Calculated results with some random noise added

monoclinic HfO2, Mg substituting for Hf paired with one Y atom in place of a host Hf atom at nearest-neighbour distance by approximate HSE06 → neutral-state association energy 0.53 eV